None of the values below was calculated or measured; each is a machine-learned estimate of what the named method would yield. Some random noise has been added.

The ML-r2SCAN+rVV10 prediction for the relaxed adhesion energy (work per area to split the interface, minimized over which surface keeps the impurity) of chromium (110) bonded to nickel germanide (210) with chlorine at a coverage of 0.81 ML in between (remark: this method has passed no lab check, and failed one on pairs that react) is 1.0 J/m^2.
The entry for antimony (0001) deposited over a sheet density of 1.0e15 chromium atoms per cm² on strontium orthotitanate (001) (remark: not checked against measurements) records the ML-DFT (r2SCAN) work of separation (relaxed separated slabs minus the joined interface, per unit area, with the impurity on its preferred side) as 0.91 J/m^2.
ML-r2SCAN+rVV10 puts the interfacial work of separation for the rhodium (111)/baddeleyite-structured hafnium oxide (001) boundary decorated with 5.1e14 sulfur atoms per square centimetre (remark: this method failed a lab check: a work of adhesion's change between two substrates) at 0.52 J/m^2.
With exchange and correlation described by ML-DFT (r2SCAN), the work of separation for calcium fluoride (111) coated with nickel (001), with hydrogen impurities at 3.4e14 cm⁻² at the boundary (remark: not checked against measurements) is 0.35 J/m^2.
Next is the tungsten (110)/platinum silicide (111) interface after the addition of sulfur at 1/3 monolayer coverage (remark: this method has passed no lab check, and failed one on pairs that react), where ML-r2SCAN+rVV10 puts the work of separation at 1.56 J/m^2.
With exchange and correlation described by ML-DFT (r2SCAN), the relaxed work of separation (impurity left on the energetically preferred surface) for Cu3Au (111)/tetragonal zirconia-structured zirconia (101) with 13.2 atoms/nm² of hydrogen between film and substrate (remark: not checked against measurements) is 0.3 J/m^2.
Our ML-r2SCAN+rVV10 estimate of the film-substrate work of separation (including relaxation, with the impurity remaining on the surface where it is more stable) for the vanadium (110)-on-yttrium oxide (110) interface carrying 3/4 ML of nitrogen (remark: this method failed a lab check: a work of adhesion's change between two substrates) is 1.0 J/m^2.
System: bismuth (0001) on titanium monosilicide (210) with a sheet density of 6.2e14 oxygen atoms per cm² trapped beneath the film (remark: not checked against measurements); functional: ML-DFT (r2SCAN); interfacial work of separation: 0.3 J/m^2.
In the case of the interface between tin (100) and B-terminated scandium diboride (0001) containing an amount of zirconium equivalent to 1/4 ML (remark: this method has passed no lab check, and failed one on pairs that react), the relaxed work of separation from ML-r2SCAN+rVV10 is about 2.6 J/m^2.
For Ta-terminated ε-TaN-structured tantalum nitride (0001) covered first with 11.8 atoms/nm² of phosphorus and then with nickel (001) (remark: this method has passed no lab check, and failed one on pairs that react), ML-r2SCAN+rVV10 gives the relaxed interfacial work of separation as 3.7 J/m^2.
The short answer is that the ML-DFT (r2SCAN) relaxed work of separation (impurity left on the energetically preferred surface) for the palladium (111)/lanthanum oxide (0001) interface with 3.7 atoms of hydrogen per square nanometre (remark: not checked against measurements) is 0.8 J/m^2.
If ML-r2SCAN+rVV10 is used for the cobalt (0001)/Al-terminated Ti2AlC (0001) stack with boron at an areal density of 4.1 nm^-2 between the layers (remark: this method has passed no lab check, and failed one on pairs that react), the resulting relaxed work of separation (cost per unit area of detaching the film, with the impurity on the more favourable face) is 3.5 J/m^2.
Here the relaxed film-substrate work of separation for the osmium (0001)-on-niobium pentoxide (111) interface carrying 4.0 atoms of manganese per square nanometre (remark: not checked against measurements) is given by ML-DFT (r2SCAN) as 1.66 J/m^2.
Entry for the gallium (010)/WSi-terminated pentatungsten trisilicide (110) junction incorporating 1.1e15 atoms/cm² of chlorine (remark: this method has passed no lab check, and failed one on pairs that react): ML-r2SCAN+rVV10 interfacial work of separation = 0.9 J/m^2.
The predicted work of separation for osmium (0001) deposited over 3.4 atoms/nm² of hydrogen on calcium fluoride (111) (remark: this method failed a lab check: a work of adhesion's change between two substrates), using ML-r2SCAN+rVV10, is about 0.7 J/m^2.
[ML-r2SCAN+rVV10] The relaxed work of separation (cost per unit area of detaching the film, with the impurity on the more favourable face) for an overlayer of tin (100) on platinum silicide (210) with 3.7e14 nitrogen atoms per square centimetre at the buried interface (remark: this method has passed no lab check, and failed one on pairs that react) is 1.64 J/m^2.
For reference, the ML-DFT (r2SCAN) relaxed work of adhesion for nickel (111)/polar orthorhombic hafnia-structured zirconia (100) with 6.5 nitrogen atoms per square nanometre between film and substrate (remark: not checked against measurements) is 0.6 J/m^2.
The ML-r2SCAN+rVV10 data give the work of separation for a layer of silver (001) on a substrate of niobium disilicide (11-21) with 1.3e15 oxygen atoms per square centimetre sandwiched between them (remark: this method has passed no lab check, and failed one on pairs that react) as about 0.6 J/m^2.
